Estimated by a model fitted to DFT

formula  space group  system  method  result
rhombohedral LaAlO3  R-3c  Si on Al's site next to Zr on La's site  ML-HSE06  fixed-charge binding energy (q = +1) 0.07 eV
zinc-blende SiC  -  1NN complex of B occupying one C site with the Ga-on-C substitution  surrogate HSE06  binding energy (positive if they attract) (B_C(-1) + Ga_C(0) → B_C–Ga_C(-1)) 0.5 eV
MgO  Fm-3m  nearest-neighbor pair of nitrogen on the oxygen site and hafnium at a magnesium site  ML-predicted HSE06  binding energy associated with Hf_Mg(+1) + N_O(-1) → Hf_Mg–N_O(0) 1.11 eV
low quartz (SiO2)  -  Be in place of one Si atom next to P replacing a Si atom  ML-estimated HSE06  binding energy when E_F lies at the valence band's top 0.22 eV
α-quartz GeO2  P3121  B on the Ge site paired with a Ga_Ge substitution  surrogate HSE06  binding energy for all-neutral constituents 1.07 eV
C  Fd-3m  substitutional O on the C site as a nearest neighbour of the Cr_i defect  surrogate HSE06  binding energy (positive if they attract) (O_C(-1) + Cr_i(0) → O_C–Cr_i(-1)) 5.66 eV
α-Al2O3  -  Si substituting for Al and a single W atom replacing Al side by side  ML-predicted HSE06  binding energy of the -2 complex 1.29 eV
hafnon, HfSiO4  -  C on the O sublattice and H at an interstitial site side by side  estimated HSE06  pair binding energy (C_O(-2) + H_i(-1) → C_O–H_i(-3)) -0.63 eV